Estimates, from a fitted model

For each compound: ML-estimated band gap [eV]; ML-estimated high-frequency dielectric constant; ML-estimated formation energy [eV/atom]
C2/c KSi$_2$P$_{2.95}$N$_{0.05}$ | 1.58 7.4 -0.47
FeMnO$_4$Rb | 1.49 4.1 -1.9
FeIn$_2$PSe$_6$ | 1.39 8.0 -0.45
MgMn0.3Ca0.7F6 | 3.16 2.1 -3.3
Ag$_8$Mo$_3$O$_{16}$Se | 2.98 4.3 -1.1
Sn$_{0.85}$Si$_{0.15}$Se | 1.02 13 -0.44
Mg$_2$MnO$_4$ | 2.38 4.0 -2.6
Ga$_{0.57}$In$_{0.43}$P | 2.00 9 -0.45
Pt$_{0.18}$Sn$_{2.82}$PO$_4$F$_3$ | 3.79 3.4 -2.2
Ca$_2$Ga$_2$O$_9$Si$_2$ | 6.16 3.1 -3.0
CoI$_3$O$_9$ | 3.08 4.2 -0.49
Cs4(TiSe5)3 | 1.32 6.2 -1.0
Na$_2$Sr$_{0.95}$Ba$_{0.05}$SnS$_4$ | 3.14 4.4 -1.4
FLa$_5$O$_7$ | 5.49 3.9 -3.8
Nd$_{0.1}$Yb$_{0.9}$O | 0.27 9 -3.2
As$_{0.6}$P$_{0.4}$ | 0.21 13 -0.02